Estimates for ideal, clean interfaces

formula & functional & remark & separation work [J/m^2] \\
\hline
P6222 TaGe2(10-11) on Fm-3m NdN(100) & ML-predicted r2SCAN+rVV10 & this method failed a lab check: work of separation & 1.91 \\
P42/mnm IrO2(110) on Pm-3m ZrRh3(100) & ML-predicted r2SCAN+rVV10 & - & 3.91 \\
PtGe(001)/ZrGe(001) stack & ML-predicted r2SCAN+rVV10 & - & 2.08 \\
LuMg(110)/ScTaO4(110) stack & ML-predicted r2SCAN+rVV10 & this method failed a lab check: work of separation & 2.03 \\
I4/mmm Pt2Si(101) on Im-3m Li(110) & ML-predicted r2SCAN+rVV10 & - & 2.73 \\
Gd2BiO2(101)/PbCl2(101) stack & ML-predicted r2SCAN+rVV10 & this method failed a lab check: work of separation & 1.04 \\
SrMg2Bi2(0001)/CaCO3(0001) stack & ML-predicted r2SCAN+rVV10 & - & 0.84 \\
BaNb4O6(100)/CoSi2(110) stack & ML-predicted r2SCAN+rVV10 & - & 2.77 \\
Pt2Si(100)/Nb5Se4(110) stack & ML-predicted r2SCAN+rVV10 & - & 1.54 \\
TbZn(110)/LuIr2(110) stack & ML-predicted r2SCAN+rVV10 & - & 4 \\
MoSi2(101)/hexagonal Co(10-10) stack & ML-predicted r2SCAN+rVV10 & - & 4.09 \\
Zn(0001)/KBrO3(11-20) stack & ML-predicted r2SCAN+rVV10 & this method failed a lab check: work of separation & 0.61 \\